Calculated results with some random noise added

A phosphorus dopant on a silicon site paired with a vanadium dopant on a silicon site in 4H-SiC (P6₃mc, hexagonal) was studied in approximate DFT-HSE06, where its binding energy for neutral pair from neutral constituents (positive if bound) equals 1.78 eV. Within approximate r2SCAN, C(i)(+4) in bixbyite In2O3 is found to have a diffusion barrier (in all three dimensions) of 1.87 eV. Within approximate HSE06, the V_O-V_O complex in wurtzite BeO (P63mc) is found to have an energy gain upon v_O(+1) + v_O(+1) → v_O–v_O(+2) of 0.09 eV. A nearest-neighbor pair of N replacing a B atom and N substituting for B in hexagonal BN was studied in approximate HSE06, where its binding energy (positive if they attract) (Fermi level at mid-gap) equals -0.11 eV.